Machine-learning estimates, not calculations

Q: What does surrogate r2SCAN+rVV10 give for Pna21 CdP2(010) on Pnma Cd2GeAs4(001)?
A: The work of separation (WoS) is 0.39 J/m2.

Task: estimate the surrogate r2SCAN+rVV10 result for PdSb2(100) deposited on CdZnTe2(100) [zincblende (110)] (remark: this method failed a lab check: work of separation).
Answer: work of separation (WoS) 0.62 J/m2

Q: What does surrogate r2SCAN+rVV10 give for W2B(001) deposited on HfMo2(100)?
A: The work of separation (WoS) is 5.6 J/m2.

Q: What does surrogate r2SCAN+rVV10 give for Ba3SnO(100) deposited on Au(100)?
A: The work of separation (WoS) is 2.04 J/m2.

Q: What does surrogate r2SCAN+rVV10 give for NbB(010) deposited on Y2BiO2(103)?
A: The work of separation (WoS) is 2.55 J/m2.

Q: What does surrogate r2SCAN+rVV10 give for Ti2C(111) deposited on Ti2AlC(0001)?
A: The work of separation (WoS) is 5.36 J/m2.

Task: estimate the surrogate r2SCAN+rVV10 result for K(111) deposited on hexagonal Co(0001).
Answer: work of separation (WoS) 1.26 J/m2

Task: estimate the surrogate r2SCAN+rVV10 result for V(110) on Ta-terminated TaB2(0001) (remark: this method has passed no lab check, and failed one on pairs that react).
Answer: interfacial cleavage energy 5.51 J/m2